Estimates for ideal, clean interfaces

At the estimated r2SCAN+rVV10 level, TbMg(110)/titanium nitride (100) shows a work of separation W_sep of 1.88 J/m2.
According to estimated r2SCAN+rVV10, Ti2AlN(0001)/ZrW2(111) has a work of separation W_sep of 5.33 J/m2.
According to estimated r2SCAN+rVV10, P-3m1 CaI2(0001) on Fm-3m AgBr(100) has a work of separation W_sep of 0.27 J/m2.
According to estimated r2SCAN+rVV10, zirconium(0001)/SrPd2(100) has a work of separation W_sep of 3.16 J/m2.
According to estimated r2SCAN+rVV10, IrGe(001)/TaIr3(100) has a work of separation W_sep of 4.44 J/m2.
At the estimated r2SCAN+rVV10 level, a film of nickel(001) on dinickel boride (112) (CuAl2 type) (remark: this method has passed no lab check, and failed one on pairs that react) shows a work of separation W_sep of 4.43 J/m2.
According to estimated r2SCAN+rVV10, niobium monoxide (100)/Zr3Te(110) has a work of separation W_sep of 3.37 J/m2.
According to estimated r2SCAN+rVV10, P6/mmm SrAg5(11-21) on Pmmn Cu3Sn(100) has a work of separation W_sep of 2.04 J/m2.